Task: estimate the ML-hybrid DFT (HSE06) result for gallium-site silver (AgGa) in Ga<sub>2</sub>GeSe (space group No. 122) (remark: further charges may be stable).
Answer: (-1/0) CTL above the VBM 0.44 eV

Task: estimate the ML-r2SCAN+rVV10 with HSE06 band edges result for sulfur-site nitrogen (NS) in ordered CdSe<sub>0.25</sub>S<sub>0.75</sub> (space group No. 31) (remark: further charges may be stable).
Answer: (-1/0) CTL above the VBM 0.52 eV

Task: estimate the ML-hybrid DFT (HSE06) result for silver-site titanium (TiAg) in CaAgAs (space group No. 166) (remark: further charges may be stable).
Answer: (-1/0) CTL above the VBM 0.46 eV

Task: estimate the ML-hybrid DFT (HSE06) result for oxygen-site fluorine (FO) in SiO<sub>2</sub> (silica) (space group No. 20) (remark: further charges may be stable).
Answer: (-1/0) CTL above the VBM 5.24 eV